{"formula": "C12H12AgNO3S", "sg": "P21", "xc": "ML-r²SCAN+rVV10", "electron effective mass [m_0]": 4.5}
{"formula": "CsSc(SO4)2", "sg": "P-1, triclinic", "xc": "ML-r²SCAN", "electron effective mass [m_0]": 9.2}
{"formula": "Li3Fe5O8", "sg": "P21/m", "xc": "ML-r²SCAN+U", "electron effective mass [m_0]": 5.6}
{"formula": "K2ZnH4", "sg": "Pnma, orthorhombic", "xc": "ML-r²SCAN", "electron effective mass [m_0]": 0.76}
{"formula": "C4H8Br12O6", "sg": "P21/c, monoclinic", "xc": "ML-r²SCAN+rVV10", "electron effective mass [m_0]": 4.1}
{"formula": "K2TeCl6", "sg": "P31c, trigonal", "xc": "ML-r²SCAN", "electron effective mass [m_0]": 0.98}
{"formula": "Ba(ClO4)2", "sg": "Fddd", "xc": "ML-r²SCAN+rVV10", "electron effective mass [m_0]": 0.64}
{"formula": "RbSrF3", "sg": "Pm-3m, cubic", "xc": "ML-r²SCAN, without spin-orbit coupling, over all directions", "electron effective mass [m_0]": 0.49}
{"formula": "Cu2CoGe2O7", "sg": "P-421m, tetragonal", "xc": "ML-r²SCAN+U", "electron effective mass [m_0]": 5.7}
{"formula": "GaTaO4", "sg": "I41md", "xc": "ML-r²SCAN", "electron effective mass [m_0]": 1.02}
{"formula": "Ca2MgZrO6", "sg": "P21/c, monoclinic", "xc": "ML-r²SCAN+U", "electron effective mass [m_0]": 3.0}
{"formula": "K4SiAg8Se8", "sg": "P-1, triclinic", "xc": "ML-r²SCAN+rVV10", "electron effective mass [m_0]": 0.238}
{"formula": "KSr2AcSe4", "sg": "P2/m", "xc": "ML-r²SCAN+rVV10", "electron effective mass [m_0]": 0.48}
{"formula": "KRh2(SO4)2(OH)·H2O", "sg": "Cm, monoclinic", "xc": "ML-r²SCAN+U", "electron effective mass [m_0]": 2.49}
{"formula": "Ti7GeV16O56", "sg": "R-3, rhombohedral", "xc": "ML-r²SCAN", "electron effective mass [m_0]": 1.91}
{"formula": "KH7PtW", "sg": "C2/m, monoclinic", "xc": "ML-r²SCAN", "electron effective mass [m_0]": 0.69}
{"formula": "RbSr2SbO5", "sg": "Immm", "xc": "ML-r²SCAN", "electron effective mass [m_0]": 0.45}
{"formula": "BaCuAsSe3", "sg": "P21/m, monoclinic", "xc": "ML-r²SCAN+rVV10", "electron effective mass [m_0]": 0.32}
{"formula": "C16H28N2O5S", "sg": "P1, triclinic", "xc": "ML-r²SCAN+rVV10", "electron effective mass [m_0]": 8.9}
{"formula": "Li2AmTlCr4O16", "sg": "I-4m2", "xc": "ML-r²SCAN", "electron effective mass [m_0]": 15.2}
{"formula": "GaGeVO6", "sg": "P42nm, tetragonal", "xc": "ML-r²SCAN", "electron effective mass [m_0]": 1.55}
{"formula": "C2H8FN4O4As", "sg": "Cc, monoclinic", "xc": "ML-r²SCAN+rVV10", "electron effective mass [m_0]": 2.13}
{"formula": "K3RhPu2Te6", "sg": "C2/m, monoclinic", "xc": "ML-r²SCAN+rVV10", "electron effective mass [m_0]": 10.5}
{"formula": "Y6V4Hg2O21", "sg": "Fd-3m", "xc": "ML-r²SCAN", "electron effective mass [m_0]": 1.33}
{"formula": "C7H6Br4Mn2O2", "sg": "Cc, monoclinic", "xc": "ML-r²SCAN+rVV10", "electron effective mass [m_0]": 14.2}
{"formula": "CsCaNb2O6F", "sg": "Imma, orthorhombic", "xc": "ML-r²SCAN", "electron effective mass [m_0]": 0.74}
{"formula": "KHTeO3", "sg": "P21/c", "xc": "ML-r²SCAN+rVV10", "electron effective mass [m_0]": 1.26}
{"formula": "MgInMnO4", "sg": "C2/m", "xc": "ML-r²SCAN+U", "electron effective mass [m_0]": 2.10}
{"formula": "Tl3CdBr2Cl3", "sg": "C2/m", "xc": "ML-r²SCAN+rVV10", "electron effective mass [m_0]": 0.56}
{"formula": "Sr3NiSb2O9", "sg": "P-3m1, trigonal", "xc": "ML-r²SCAN+U", "electron effective mass [m_0]": 0.28}
{"formula": "Hf3Sn4PbO12", "sg": "R-3", "xc": "ML-r²SCAN", "electron effective mass [m_0]": 0.94}
{"formula": "LaAg2Ti2NbO9", "sg": "Fmmm", "xc": "ML-r²SCAN+U", "electron effective mass [m_0]": 0.69}